Lab notebook, p. 12: Mn(KO)2, ML-estimated enthalpy of formation ΔH_f = -1.55 eV/atom